Surrogate-model predictions

a tetragonal La2BiO2(101)/tetragonal WSi2(101) stack was studied in ML-predicted r2SCAN+rVV10, where its work of separation equals 1.42 J/m².
a cubic Ti2C(110)/orthorhombic ScAlO3(100) stack was studied in ML-predicted r2SCAN+rVV10 (remark: this method failed a lab check: work of separation), where its work of separation equals 2.24 J/m².